Predictions of a model fitted to DFT (not calculations)

Task: estimate the ML-r2SCAN+SOC result for monoclinic Rb2Gd2CeO6 (C2/m, No. 12).
Answer: k-linear spin-splitting coefficient of the valence band 0.0000 eV Å

Q: What does ML-r2SCAN+SOC give for monoclinic Ba3Sr2AlGeAs3 (Cc, No. 9)?
A: The k-linear spin-splitting coefficient of the valence band is 0.1546 eV Å.

Task: estimate the ML-r2SCAN+SOC result for tetragonal Ba8Hf3Sb4O24 (I4/mmm, No. 139).
Answer: k-linear spin-splitting coefficient of the valence band 0.0000 eV Å

Task: estimate the ML-r2SCAN+SOC result for cubic Ba2BeSeO6 (Fm-3m, No. 225).
Answer: k-linear spin-splitting coefficient of the valence band 0.0000 eV Å

Q: What does ML-r2SCAN+SOC give for tetragonal CsMgH2F (P4/mmm, No. 123)?
A: The k-linear spin-splitting coefficient of the valence band is 0.0000 eV Å.

Task: estimate the ML-r2SCAN+SOC result for trigonal CsAlW2O8 (P-3m1, No. 164).
Answer: k-linear spin-splitting coefficient of the valence band 0.0000 eV Å

Q: What does ML-r2SCAN+SOC give for triclinic C14H13BClF2Br3O (P-1, No. 2)?
A: The k-linear spin-splitting coefficient of the valence band is 0.0000 eV Å.

Task: estimate the ML-r2SCAN+SOC result for tetragonal Co2LaBiO6 (I4/m, No. 87).
Answer: k-linear spin-splitting coefficient of the valence band 0.0000 eV Å

Task: estimate the ML-r2SCAN+SOC result for rhombohedral Sr3InRhO6 (R-3c, No. 167).
Answer: k-linear spin-splitting coefficient of the valence band 0.0000 eV Å

Q: What does ML-r2SCAN+SOC give for C6H12O2B2 (P-1)?
A: The k-linear spin-splitting coefficient of the valence band is 0.0000 eV Å.

Task: estimate the ML-r2SCAN+SOC result for SrSiF6 (R-3m).
Answer: k-linear spin-splitting coefficient of the valence band 0.0000 eV Å

Task: estimate the ML-r2SCAN+SOC result for monoclinic CaZrMoN4 (P21/m, No. 11).
Answer: k-linear spin-splitting coefficient of the valence band 0.0000 eV Å

Task: estimate the ML-r2SCAN+SOC result for monoclinic LiRh(GeO3)2 (P21/c, No. 14).
Answer: k-linear spin-splitting coefficient of the valence band 0.0000 eV Å

Task: estimate the ML-r2SCAN+SOC result for tetragonal Ba8Bi4OF2 (I4/mmm, No. 139).
Answer: k-linear spin-splitting coefficient of the valence band 0.0000 eV Å

Q: What does ML-r2SCAN+SOC give for Gd2O2(CO3) (Cmcm)?
A: The k-linear spin-splitting coefficient of the valence band is 0.0000 eV Å.

Q: What does ML-r2SCAN+SOC give for Rb5Cl2F3 (C2/m)?
A: The k-linear spin-splitting coefficient of the valence band is 0.0000 eV Å.

Task: estimate the ML-r2SCAN+SOC result for Bi2CdTeI6 (C2/c).
Answer: k-linear spin-splitting coefficient of the valence band 0.0000 eV Å

Q: What does ML-r2SCAN+SOC give for tetragonal K2Li2TeSe (P4mm, No. 99)?
A: The k-linear spin-splitting coefficient of the valence band is 0.0784 eV Å.

Q: What does ML-r2SCAN+SOC give for monoclinic CaI2Cl2O10 (P21/c, No. 14)?
A: The k-linear spin-splitting coefficient of the valence band is 0.0000 eV Å.

Task: estimate the ML-r2SCAN+SOC result for monoclinic K2MnCr2S6 (C2/m, No. 12).
Answer: k-linear spin-splitting coefficient of the valence band 0.0000 eV Å

Task: estimate the ML-r2SCAN+SOC result for monoclinic Na2NpTe3 (C2/m, No. 12).
Answer: k-linear spin-splitting coefficient of the valence band 0.0000 eV Å

Task: estimate the ML-r2SCAN+SOC result for orthorhombic Ca3GeTe4 (Cmmm, No. 65).
Answer: k-linear spin-splitting coefficient of the valence band 0.0000 eV Å

Task: estimate the ML-r2SCAN+SOC result for Fr2NaScF6 (Fm-3m).
Answer: k-linear spin-splitting coefficient of the valence band 0.0000 eV Å

Q: What does ML-r2SCAN+SOC give for monoclinic C24H24O2Se6 (P21/m, No. 11)?
A: The k-linear spin-splitting coefficient of the valence band is 0.0000 eV Å.

Q: What does ML-r2SCAN+SOC give for orthorhombic In2Te2S (Imm2, No. 44)?
A: The k-linear spin-splitting coefficient of the valence band is 0.3760 eV Å.

Q: What does ML-r2SCAN+SOC give for triclinic Cs2GeP4O13 (P-1, No. 2)?
A: The k-linear spin-splitting coefficient of the valence band is 0.0000 eV Å.

Task: estimate the ML-r2SCAN+SOC result for triclinic Ge6H9Br2IN2 (P-1, No. 2).
Answer: k-linear spin-splitting coefficient of the valence band 0.0000 eV Å

Q: What does ML-r2SCAN+SOC give for orthorhombic Sr5Ca5Se8SO (Fdd2, No. 43)?
A: The k-linear spin-splitting coefficient of the valence band is 0.0615 eV Å.

Task: estimate the ML-r2SCAN+SOC result for Na3Er4Ag9I24 (C2).
Answer: k-linear spin-splitting coefficient of the valence band 0.1035 eV Å

Q: What does ML-r2SCAN+SOC give for KCd4Ag2H3SeS6 (P21/m)?
A: The k-linear spin-splitting coefficient of the valence band is 0.0000 eV Å.

Q: What does ML-r2SCAN+SOC give for monoclinic YAuO3 (P21/m, No. 11)?
A: The k-linear spin-splitting coefficient of the valence band is 0.0000 eV Å.

Q: What does ML-r2SCAN+SOC give for monoclinic La2InN3 (C2/c, No. 15)?
A: The k-linear spin-splitting coefficient of the valence band is 0.0000 eV Å.